These notes report only estimates from a machine-learned model of what the named methods would give, not calculations or measurements. Some random noise has been added.

Surrogate r2SCAN+rVV10 predicts the relaxed work of separation (cost per unit area of detaching the film, with the impurity on the more favourable face) for the Ru(0001)/MnP-type IrSi(011) interface with a sheet density of 7.0e14 H atoms per cm² (remark: this method has passed no lab check, and failed one on pairs that react) to be 3.2 J/m2.
The surrogate r2SCAN+rVV10 functional places the relaxed interfacial work of separation for Ni(111) on wurtzite-type AlN(10$\bar{1}$0) with 5.7 atoms/nm² of H between them (remark: this method failed its lab check) at 1.8 J/m2.
The relaxed film-substrate work of separation that surrogate r2SCAN+rVV10 assigns to the TiAl(101)-on-orthorhombic perovskite-type CaZrO$_3$(001) interface carrying F at an areal density of 2.2 nm^-2 (remark: this method failed a lab check: a work of adhesion's change between two substrates) is 1.67 J/m2.
For bixbyite-type Sc$_2$O$_3$(110) covered first with C at 2.2 atoms per nm² and then with Ca(111) (remark: not checked against measurements), we find the surrogate r2SCAN relaxed separation energy per unit area to be 0.8 J/m2.
The entry for Ir(001)/rhenium trioxide-type ReO$_3$(110) with 1.2e15 F atoms per square centimetre between film and substrate (remark: this method has passed no lab check, and failed one on pairs that react) records the surrogate r2SCAN+rVV10 film-substrate work of separation (including relaxation, with the impurity remaining on the surface where it is more stable) as 1.20 J/m2.
At the surrogate r2SCAN level, the relaxed separation work (lower of the values for leaving the impurity on the film or on the substrate) for bismite-type Bi$_2$O$_3$($\bar{1}$01) coated with Ni(111), with O at 9.9 atoms per nm² at the boundary (remark: not checked against measurements) is 0.1 J/m2.
The work of separation after relaxation that surrogate r2SCAN assigns to CuAl2-type Ni$_2$B(101) covered first with Cl at a dose of 1.4e15 cm^-2 and then with Pt(111) (remark: not checked against measurements) is 1.2 J/m2.
Applied to anti-rutile-type Ti$_2$N(111) coated with Pb(001), with N at a coverage of 1/4 ML at the boundary (remark: not checked against measurements), surrogate r2SCAN gives the relaxed separation work (lower of the values for leaving the impurity on the film or on the substrate) as 0.3 J/m2.
If you need the relaxed work of separation (cost per unit area of detaching the film, with the impurity on the more favourable face) for the W(110)-on-SiO$_2$(111) (α-cristobalite type) interface carrying P at 0.40 monolayer coverage (remark: this method failed a lab check: a work of adhesion's change between two substrates), surrogate r2SCAN+rVV10 gives about 0.7 J/m2.
